# Neural-network predictions (not first-principles results)

Calculations on InAs (110) with a Cu₂SiS₃ (010) overlayer with ML-r2SCAN+rVV10 with HSE06 band edges yield a VBO (film − the substrate) of -0.23 eV.

With ML-r2SCAN+rVV10 with HSE06 band edges, we obtain for Ga₂AsP (100) [zincblende (110)] with a SmSI (0001) overlayer (remark: 4f levels left out) a VBO (film − the substrate) of -1.51 eV.

Calculations on P21/c LaTaO4(001) on R-3m AgScO2(0001) with ML-r2SCAN+rVV10 with HSE06 band edges yield a VBO (film − the substrate) of -1.98 eV.

Calculations on F-43m TmNiSb(110) on F-43m InP(110) with ML-r2SCAN+rVV10 with HSE06 band edges (remark: 4f levels left out) yield a VBO (film − the substrate) of 1.11 eV.

Calculations on Cs₂PtC₂ (11-20) with a SrSe (100) overlayer with ML-r2SCAN+rVV10 with HSE06 band edges yield a VBO (film − the substrate) of -1.34 eV.

Calculations on BAs (111)B with a ZnSe (111)A overlayer with ML-r2SCAN+rVV10 with HSE06 band edges yield a VBO (film − the substrate) of -1.48 eV.

Calculations on P63/mmc MoS2(0001) on Fm-3m CaO(100) with ML-r2SCAN+rVV10 with HSE06 band edges yield a VBO (film − the substrate) of -0.02 eV.

With ML-r2SCAN+rVV10 with HSE06 band edges, we obtain for Lu₂Si₂O₇ (010) with a BaMgF₄ (010) overlayer a VBO (film − the substrate) of -3.15 eV.

With ML-r2SCAN+rVV10 with HSE06 band edges, we obtain for P63mc BeO(11-20) on R-3m LiCoO2(0001) a VBO (film − the substrate) of -3.91 eV.

With ML-r2SCAN+rVV10 with HSE06 band edges, we obtain for F-43m BP(100) on Pm-3m CsCl(110) a VBO (film − the substrate) of 1.18 eV.

Calculations on AlInP₂ (112) [zincblende (110)] with a KCuO₂ (010) overlayer with ML-r2SCAN+rVV10 with HSE06 band edges yield a VBO (film − the substrate) of 0.49 eV.

Calculations on ferroelectric orthorhombic HfO₂ (210) with a CaTiO₃ (010) overlayer with ML-r2SCAN+rVV10 with HSE06 band edges yield a VBO (film − the substrate) of 0.12 eV.

Calculations on Cu₂ZnSnS₄ (100) with a ZnO (0001)A overlayer with ML-r2SCAN+rVV10 with HSE06 band edges yield a VBO (film − the substrate) of -1.55 eV.

With ML-r2SCAN+rVV10 with HSE06 band edges, we obtain for cubic ZrO₂ (110) with a Ba₂HfS₄ (001) overlayer a VBO (film − the substrate) of 1.32 eV.

Calculations on P4/mmm Ca3BN3(110) on R-3m GeSb2Te4(0001) with ML-r2SCAN+rVV10 with HSE06 band edges yield a VBO (film − the substrate) of 0.21 eV.

Calculations on AlSb (110) with a ZnAl₂Se₄ (100) overlayer with ML-r2SCAN+rVV10 with HSE06 band edges yield a VBO (film − the substrate) of -1.42 eV.

With ML-r2SCAN+rVV10 with HSE06 band edges, we obtain for Fm-3m ZrO2(111) on P63/mmc WSe2(0001) a VBO (film − the substrate) of -2.76 eV.

With ML-r2SCAN+rVV10 with HSE06 band edges, we obtain for CuBSe₂ (110) with an InGaP₂ (001) [zincblende (100)] overlayer a VBO (film − the substrate) of 0.24 eV.

Calculations on Ga₂Te₅ (100) with a CaS (100) overlayer with ML-r2SCAN+rVV10 with HSE06 band edges yield a VBO (film − the substrate) of 0.46 eV.

Calculations on CdTe (100) with a MgGeP₂ (001) overlayer with ML-r2SCAN+rVV10 with HSE06 band edges yield a VBO (film − the substrate) of -0.18 eV.

Calculations on RuGa₂ (111) with a GaSb (110) overlayer with ML-r2SCAN+rVV10 with HSE06 band edges yield a VBO (film − the substrate) of -0.49 eV.

With ML-r2SCAN+rVV10 with HSE06 band edges, we obtain for Ba₃P₁₄ (010) with an YScO₃ (001) overlayer, coincidence cell 3 a VBO (film − the substrate) of -1.56 eV.

Calculations on trigonal GeO₂ (10-10) with a Ba₂MgWO₆ (100) overlayer, coincidence cell 4 with ML-r2SCAN+rVV10 with HSE06 band edges yield a VBO (film − the substrate) of 1.17 eV.

Calculations on AgAuF₄ (112) with a RuAs₂ (010) overlayer with ML-r2SCAN+rVV10 with HSE06 band edges yield a VBO (film − the substrate) of 0.71 eV.